Estimated by a model fitted to DFT

compound, theory, remark, result
C2/m NbSb2(10-1) on P4/mmm NbIr(101), ML-predicted r²SCAN+rVV10, -, ideal work of separation (W_sep) 2.6 J/m2
TiO2(110) (rutile type)/Pb(111) interface, ML-predicted r²SCAN+rVV10, this method failed a lab check: a work of adhesion's change between two substrates, separation work 0.7 J/m2
TiN(001) on AlN(10−10) (wurtzite structure), ML-predicted r²SCAN+rVV10, this method failed its lab check, separation work 1.6 J/m2
Cu3TaSe4(110) deposited on HgF2(100), ML-predicted r²SCAN+rVV10, -, ideal work of separation (W_sep) 1 J/m2
Ti2AlN(0001) deposited on TaRu(101), ML-predicted r²SCAN+rVV10, -, ideal work of separation (W_sep) 4.9 J/m2
PtGe2(110) deposited on HoAuSn(110), ML-predicted r²SCAN+rVV10, this method failed a lab check: work of separation, ideal work of separation (W_sep) 1.9 J/m2
PrCd(100) deposited on FeNi3(110), ML-predicted r²SCAN+rVV10, -, ideal work of separation (W_sep) 3.7 J/m2
HfS3(001) deposited on ZnSe(110), ML-predicted r²SCAN+rVV10, -, ideal work of separation (W_sep) 0.2 J/m2
Pm-3m ScPt3(111) on P4/mmm MnAl(001), ML-predicted r²SCAN+rVV10, -, ideal work of separation (W_sep) 3.9 J/m2
ZrIr3(100) deposited on BaHBr(001), ML-predicted r²SCAN+rVV10, this method failed a lab check: work of separation, ideal work of separation (W_sep) 1 J/m2
Pnma Ni2Si(001) on P2/c MgWO4(110), ML-predicted r²SCAN+rVV10, this method failed a lab check: work of separation, ideal work of separation (W_sep) 1.2 J/m2
ZrPtGe(100) deposited on BaZnF4(110), ML-predicted r²SCAN+rVV10, this method failed a lab check: work of separation, ideal work of separation (W_sep) 2.1 J/m2
Na(110) deposited on SrF2(110), ML-predicted r²SCAN+rVV10, this method failed a lab check: work of separation, ideal work of separation (W_sep) 0.4 J/m2
F-43m InAs(100) on I-42d CdGeAs2(101), ML-predicted r²SCAN+rVV10, -, ideal work of separation (W_sep) 1.2 J/m2
Dy(0001) deposited on InSiTe3(0001), ML-predicted r²SCAN+rVV10, this method failed a lab check: work of separation, ideal work of separation (W_sep) 1.9 J/m2
Pm-3n V3Sb(111) on P63/mmc Os(0001), ML-predicted r²SCAN+rVV10, -, ideal work of separation (W_sep) 5.4 J/m2
SrNbO3(100) deposited on La2Si2O7(011), ML-predicted r²SCAN+rVV10, this method failed a lab check: work of separation, ideal work of separation (W_sep) 1.2 J/m2
Co2MnSi(110) deposited on rhombohedral LaAlO3(11-20), ML-predicted r²SCAN+rVV10, this method failed a lab check: work of separation, ideal work of separation (W_sep) 1.4 J/m2
Ga-terminated 211 MAX-structured Ti2GaC(0001)/W(110) interface, ML-predicted r²SCAN+rVV10, "this method has passed no lab check, and failed one on pairs that react", separation work 4.5 J/m2
Pm-3m HoTl(110) on Cmcm DyCl3(001), ML-predicted r²SCAN+rVV10, this method failed a lab check: work of separation, ideal work of separation (W_sep) 1 J/m2
TiPtGe(110) deposited on Sc2Te3(001), ML-predicted r²SCAN+rVV10, -, ideal work of separation (W_sep) 1.9 J/m2
PtTe2(0001) deposited on ScVO4(100), ML-predicted r²SCAN+rVV10, this method failed a lab check: work of separation, ideal work of separation (W_sep) 0.4 J/m2
Nb3Au(110) deposited on ZnGeN2(010), ML-predicted r²SCAN+rVV10, this method failed a lab check: work of separation, ideal work of separation (W_sep) 3.6 J/m2
KAs(010) deposited on Al5C3N(0001), ML-predicted r²SCAN+rVV10, -, ideal work of separation (W_sep) 0.3 J/m2
NiTe2(0001) deposited on TiSi2(021) [Cmcm], ML-predicted r²SCAN+rVV10, -, ideal work of separation (W_sep) 1 J/m2
Pt3Ge2(100) deposited on Ti3Ge(110), ML-predicted r²SCAN+rVV10, -, ideal work of separation (W_sep) 3.6 J/m2
P63/mmc Ti3SiC2(10-12) on Pm-3m Na3OCl(110), ML-predicted r²SCAN+rVV10, this method failed a lab check: work of separation, ideal work of separation (W_sep) 1.1 J/m2
CaSnF6(01-12) deposited on Rb2Se(110), ML-predicted r²SCAN+rVV10, -, ideal work of separation (W_sep) 0.5 J/m2
TlF(001) deposited on RuP2(010), ML-predicted r²SCAN+rVV10, -, ideal work of separation (W_sep) 0.8 J/m2
MoP2(010) deposited on SrS2(001), ML-predicted r²SCAN+rVV10, this method failed a lab check: work of separation, ideal work of separation (W_sep) 1.1 J/m2
LaScO3(001) deposited on NaCl(110), ML-predicted r²SCAN+rVV10, -, ideal work of separation (W_sep) 0.9 J/m2
Immm V3B4(110) on Fm-3m RbH(100), ML-predicted r²SCAN+rVV10, this method failed a lab check: work of separation, ideal work of separation (W_sep) 1 J/m2